Surrogate-model predictions

Compound	Space group	Case	Functional	Remark	Result
ZrSiO4	I41/amd	Sn on the Si site paired with a K_i interstitial	ML-HSE06	shallow levels aren't counted	E(+1/-1) − E_VBM 5.08 eV
bixbyite In2O3	-	Ca_In-Ga_In complex	ML-HSE06	shallow levels aren't counted	thermodynamic charge transition level (0/-1) from the valence band 0.9 eV